Within ML-r2SCAN+rVV10 and r2SCAN, ZrTe2W4S8 (P3m1) is found to have an average LO phonon energy of 32 meV.
Within ML-r²SCAN, Ba2Mg2O3 (C2/m) is found to have an average LO phonon energy of 42 meV.
Within ML-r2SCAN+rVV10 and r2SCAN, TlDyS2 (R-3m) is found to have an average LO phonon energy of 28 meV.
Hf2TiNi4Sb4 (I-42m) was studied in ML-r²SCAN, where its average LO phonon energy equals 31 meV.
Within ML-r²SCAN, Na2SnTeO6 (Pnn2) is found to have an average LO phonon energy of 61 meV.
Within ML-r²SCAN, Zn7In8Al8SnO32 (Fmm2) is found to have an average LO phonon energy of 62 meV.
Pr2Al2In2Ni2O11 (Cmcm) was studied in ML-r²SCAN, where its average LO phonon energy equals 56 meV.
Within ML-r²SCAN, Ba2AlNbO6 (barium aluminum niobate) (Fm-3m) is found to have an average LO phonon energy of 81 meV.
Within ML-r²SCAN, Ba2Ga2O5 (Ima2) is found to have an average LO phonon energy of 55 meV.
SrGd4O7 (Pmn21) was studied in ML-r²SCAN, where its average LO phonon energy equals 57 meV.
Sr4SCl6 (P63mc) was studied in ML-r2SCAN+rVV10 and r2SCAN, where its average LO phonon energy equals 28 meV.
K2CuNiP2 (P63mc) was studied in ML-r2SCAN+rVV10 and r2SCAN, where its average LO phonon energy equals 28 meV.
Within ML-r2SCAN+rVV10 and r2SCAN, Cs2ZnI2Br2 (Ama2) is found to have an average LO phonon energy of 12 meV.
PbAl12Ti4O27 (P-3) was studied in ML-r²SCAN, where its average LO phonon energy equals 74 meV.
Sr2Sn (Pnma) was studied in ML-r²SCAN, where its average LO phonon energy equals 14 meV.
ordered BaMg0.5Zn0.5Sc2S5 (I4/mcm) was studied in ML-r²SCAN, where its average LO phonon energy equals 37 meV.